At the ML-HSE06 level, the (101) surface of SrCa2GeS4 [No. 6] (from the bulk band edges) shows a valence band maximum below the vacuum level of 4.54 eV. At the ML-r²SCAN+rVV10 with HSE06 band edges level, a hexagonal Nb3Te4 (10-10) contact on orthorhombic SrV2O6 (001) (remark: this method failed a lab check) shows a ΦBn of 0.56 eV. According to ML-r²SCAN+rVV10, Y3CoSe2 [P-3m1] has a predicted bandgap of 0.00 eV. At the ML-r²SCAN+rVV10 with HSE06 band edges level, Pm-3m SrTiO3(100) on P21/c ZrO2(110) shows a valence band offset Ev(SrTiO3) − Ev(ZrO2) of 0.27 eV. According to ML-r2SCAN, the (201) surface of La2Mn2Po3O10 [No. 64] has a valence band maximum below the vacuum level of 4.17 eV. At the ML-r2SCAN level, ZnAl3Au2 [No. 155] shows a compression modulus of 113 GPa. According to ML-r²SCAN+rVV10, TiN2 (2L) (remark: this method failed a lab check) has a work of separation of 0.420 J/m^2. According to ML-r2SCAN, Ti4NbIn3 [No. 123] has a ρ(300 K) of 61 μΩ·cm. At the ML-r2SCAN level, the (10-10) surface of NiCu2Zn6 [No. 164] shows a vacuum work function of 4.34 eV. At the ML-PBEsol level, the (100) surface of Ca3Pd2Sn2 [Pbcm] shows a vacuum work function of 2.85 eV. At the ML-r2SCAN level, ThTi2O6 [No. 15] shows a formation energy from the elements of -3.60 eV/atom. According to ML-r2SCAN, the (001) surface of Al2Si2O7 [No. 14] has a surface energy γ of 1.37 J/m^2.